Machine-learning estimates.

Q: What does ML-r2SCAN+rVV10 with HSE06 band edges give for La₂TiO₅(100) [Pnma] deposited on CdO(100) [Fm-3m]?
A: The conduction-band edge of La₂TiO₅ above that of CdO is 3.6 eV.

Q: What does ML-r2SCAN+rVV10 with HSE06 band edges give for C(111) [Fd-3m] deposited on Ca₃BiN(110) [Pm-3m]?
A: The conduction-band edge of C above that of Ca₃BiN is 2.7 eV.